Within ML-r2SCAN+rVV10 with HSE06 band edges, P63/mmc WS2(0001) on P42/mnm TiO2(110), fit 2 is found to have a valence band offset (film relative to the substrate) of 2.58 eV.